In place of calculations or measurements, all entries below give a machine-learned model's estimate of what the named method would yield. Some random noise has been added.

The bulk-to-interface segregation energy for the Zr interstitial at the interface that Si (001) forms with amorphous Sn0.6Zn0.4O1.6 (remark: an idealized interface; a learned potential made the glass), according to estimated DFT-r2SCAN, is -3.5 eV.
For the Zr_i defect at the junction of amorphous AlO1.29N0.14 and Si (001) (remark: an idealized interface; a learned potential made the glass), the interface segregation energy (lowest-energy interface site minus semiconductor bulk site) expected from estimated DFT-r2SCAN is about 0.2 eV.
As for one W atom in an interstitial position at the interface of Si (111) with an overlayer of MgGa2 (relaxed from COD 1523559) (remark: an idealized interface), the interface segregation energy with estimated DFT-r2SCAN comes out at about -1.82 eV.
For the Te_Si substitutional defect placed at the RhSi (FeSi type)-on-Si (001) interface (remark: an idealized interface), the segregation energy (final minus initial energy as the dopant leaves the semiconductor interior for the best interface site) at the estimated DFT-r2SCAN level of theory is about -1.9 eV.
Applied to B on the Si sublattice at the interface that Si (111) forms with CaGe2 (remark: an idealized interface), estimated DFT-r2SCAN gives the bulk-to-interface segregation energy as 0.51 eV.
At the estimated DFT-r2SCAN level, the bulk-to-interface transfer energy (dopant energy at the best interface site minus that in the semiconductor) for interstitial C at the interface between RhGa and Si (111) (remark: an idealized interface) is -1.5 eV.
Density functional theory with estimated DFT-r2SCAN puts the segregation energy (energy change on moving the dopant from inside the semiconductor to its most stable interface site) for one Zn atom in place of a host Si atom where TaGe2 (CrSi2 type) meets Si (001) (remark: an idealized interface) at -2.13 eV.
This section concerns an interface between Fe3Si and SiGe (110) containing one Mn atom in an interstitial position (remark: an idealized interface), whose interface segregation energy in estimated DFT-r2SCAN is -3.3 eV.
